Note: every value here is a machine-learned estimate of the named method's result; none was calculated or measured. Some random noise has been added.

Note that the ML-predicted HSE06 hybrid DFT neutral-pair binding energy for 1L WSe2 containing the V_Se defect and one S atom in place of a host Se atom as nearest neighbours is about 0.70 eV.
ML-predicted HSE06 hybrid DFT | interstitial Na next to interstitial Zn in diamond cubic Si (Fd-3m) | binding energy E_b (neutral pair from neutral constituents, positive = bound) | 1.04 eV
Question: For the H_i–Au_B pair in boron nitride (F-43m), what is the binding energy (positive if they attract) (between neutral defects) in ML-predicted HSE06 hybrid DFT? Answer: about 4.1 eV.
According to ML-predicted HSE06 hybrid DFT, the pair binding energy (energy cost of separating the pair) for neutral pair from neutral constituents for the Mo interstitial complexed with a substitutional Mn atom in α-Ge equals about 2.5 eV.
Next is interstitial B next to interstitial Fe in diamond-cubic Ge (Fd-3m), where ML-predicted HSE06 hybrid DFT puts the binding energy Eb (isolated defects minus complex) for neutral defects at 2.3 eV.
The short answer is that the ML-predicted r2SCAN meta-GGA dopant segregation energy for WSi2 on SiGe (110) with a single H interstitial at the interface (remark: an idealized interface) is -1.6 eV.
Here the binding energy of the complex (positive means attraction) for neutral defects for the (C(i) + Nb(Sr)) complex in tetragonal STO (I4/mcm) is given by ML-predicted HSE06 hybrid DFT as 4.4 eV.
For the Nb2AlC (MAX phase)/Ge (110) interface with the Se_Ge substitutional defect (remark: an idealized interface), the segregation energy at the ML-predicted r2SCAN meta-GGA level of theory is -2.80 eV.
Property: interstitial trapping energy (energy before capture minus energy after, neutral charge states throughout); system: the Ru_i defect held at a single N3V defect in diamond cubic silicon (Fd-3m, #227); ML-predicted HSE06 hybrid DFT value: about 2.2 eV.
With ML-predicted r2SCAN meta-GGA, the film-substrate work of separation (including relaxation, with the impurity remaining on the surface where it is more stable) for an overlayer of Cu (111) on YB6 (111) (calcium hexaboride structure) with N at a dose of 4.6e14 cm^-2 at the buried interface (remark: not checked against measurements) is 1.5 J m-2.
We consider the niobium-platinum pair (Nbᵢ–Pt_{Ti}) in anatase (titanium dioxide), for which the ML-predicted HSE06 hybrid DFT Eb (positive if bound) for neutral pair from neutral constituents is 3.8 eV.
With the ML-predicted HSE06 hybrid DFT functional, the Eb (energy cost of separating the pair) for neutral defects for Al on Si's site next to C on Si's site in diamond cubic Si (Fd-3m) works out to 0.7 eV.
In the ML-predicted r2SCAN meta-GGA description of Se occupying one Si site where Zr5Ge3 meets Si (110) (remark: an idealized interface), the segregation energy (final minus initial energy as the dopant leaves the semiconductor interior for the best interface site) is -2.2 eV.
ML-predicted HSE06 hybrid DFT puts the trapping energy (energy released when the neutral cluster binds one more neutral interstitial) for diamond cubic Si (Fd-3m) containing a single Mo interstitial attached to the Se3V complex at 1.3 eV.
Modelling interstitial Ru sitting between the YS film and the Si (111) surface (remark: an idealized interface) with ML-predicted r2SCAN meta-GGA, one finds that the segregation energy (minimum dopant energy over interface sites minus its energy within the semiconductor) is -1.0 eV.
ML-predicted r2SCAN meta-GGA relaxed separation energy per unit area for CuZn (110) on CoSi (110) (FeSi structure) with 2.8e14 C atoms per square centimetre where the two meet (remark: not checked against measurements): 2.2 J m-2.
The pairing energy (energy cost of separating the pair) for neutral pair from neutral constituents for In on Si's site next to W on Ge's site in zinc-blende SiGe (F-43m, an ordered alloy), according to ML-predicted HSE06 hybrid DFT, is 0.7 eV.
